Surrogate-model predictions

surrogate r2SCAN+rVV10 predicts that orthorhombic TiGe$_2$(111) on top of cubic K$_2$O(111) (remark: this method failed a lab check: work of separation) has a work of separation of 0.57 J m-2.
surrogate r2SCAN+rVV10 gives tetragonal CoPt(001) on top of cubic SrHg(110) a work of separation of 2.76 J m-2.
surrogate r2SCAN+rVV10 gives Pm-3m VIr3(100) on I4/mcm Zr2Ni(110) a work of separation of 5.53 J m-2.
surrogate r2SCAN+rVV10 gives Ru(0001) on tetragonal zirconia-type HfO$_2$(101) (remark: this method failed a lab check: a work of adhesion's change between two substrates) a work of separation of 1.68 J m-2.
surrogate r2SCAN+rVV10 predicts that I4/mcm CuAl2(110) on I4/mcm Ta2Ni(110) has a work of separation of 4.76 J m-2.
surrogate r2SCAN+rVV10 gives hexagonal V$_2$AlC(0001) on top of CsCl-type YbIn(111) a work of separation of 3.06 J m-2.
surrogate r2SCAN+rVV10 gives bcc W(100) on top of half-Heusler ZrCoBi(100) (remark: this method failed a lab check: work of separation) a work of separation of 3.69 J m-2.
surrogate r2SCAN+rVV10 predicts that hexagonal YGa$_2$(0001) on top of cubic PbSe(111) (remark: this method failed a lab check: work of separation) has a work of separation of 2.15 J m-2.
surrogate r2SCAN+rVV10 gives rhombohedral Bi$_2$Te$_3$(0001) on top of trigonal SnS$_2$(0001) a work of separation of 0.22 J m-2.
surrogate r2SCAN+rVV10 gives fcc Rh(110) on top of cubic PbTe(111) (remark: this method failed a lab check: work of separation) a work of separation of 2.05 J m-2.
surrogate r2SCAN+rVV10 gives P4/mmm TiAl(101) on Fm-3m HfC(100) a work of separation of 2.49 J m-2.
surrogate r2SCAN+rVV10 predicts that Pm-3n V3Sb(100) on F-43m BeS(100) (remark: this method failed a lab check: work of separation) has a work of separation of 2.47 J m-2.
surrogate r2SCAN+rVV10 predicts that Pm-3m AuZn(100) on Fm-3m RbBr(100) (remark: this method failed a lab check: work of separation) has a work of separation of 0.4 J m-2.
surrogate r2SCAN+rVV10 gives NaTl-type LiGa(110) on top of orthorhombic Ni$_2$Ge(001) a work of separation of 2.77 J m-2.
surrogate r2SCAN+rVV10 predicts that tetragonal CdAs$_2$(100) on top of antifluorite Be$_2$C(111) has a work of separation of 0.57 J m-2.
surrogate r2SCAN+rVV10 predicts that rhombohedral Bi(0001) on top of orthorhombic KCuO$_2$(010) (remark: this method failed a lab check: work of separation) has a work of separation of 0.18 J m-2.
surrogate r2SCAN+rVV10 gives Fe(110) on rutile-type SiO$_2$(100) (remark: this method failed a lab check: a work of adhesion's change between two substrates) a work of separation of 0.87 J m-2.
surrogate r2SCAN+rVV10 gives I-42d CuInS2(110) on P4/nmm NdOCl(001) a work of separation of 0.29 J m-2.
surrogate r2SCAN+rVV10 gives rhombohedral As(0001) on top of tetragonal Ta$_2$Ni(110) a work of separation of 3.26 J m-2.
surrogate r2SCAN+rVV10 predicts that tetragonal Mo$_3$B$_2$(110) on top of orthorhombic RuAs$_2$(001) (remark: this method failed a lab check: work of separation) has a work of separation of 3.7 J m-2.
surrogate r2SCAN+rVV10 gives tetragonal TiGa$_3$(001) on top of orthorhombic AlInN$_2$(010) [wurtzite (10-10)] (remark: this method failed a lab check: work of separation) a work of separation of 2.56 J m-2.
surrogate r2SCAN+rVV10 predicts that F-43m CdS(110) on P4mm PbTiO3(210) has a work of separation of 0.71 J m-2.
surrogate r2SCAN+rVV10 gives Im-3m Na(100) on Pnma GeSe(100) (remark: this method failed a lab check: work of separation) a work of separation of 0.67 J m-2.
surrogate r2SCAN+rVV10 gives orthorhombic BaBr$_2$(100) on top of orthorhombic Cs$_2$P$_3$(001) a work of separation of 0.25 J m-2.